# Estimates from a network trained on simulations for possibly hypothetical materials (not simulated directly)

Compound	Space group	Method	Birefringence at 589 nm
EuGdV$_2$O$_8$	I$\bar{4}$m2	ML-r²SCAN shifted to the HSE06 gap	0.159